Machine-learning estimates for known or invented materials:

According to ML-r²SCAN, a neutral Zn vacancy in Ba2TmZn (space group Pmmn) (Zn-rich) has a defect formation enthalpy ΔHf of 0.9 eV. According to ML-r2SCAN+rVV10 with HSE06 band edges, monolayer ZrS3 on ZrC(100) (remark: this method failed a lab check) has a Schottky barrier height for electrons of 0.0 eV.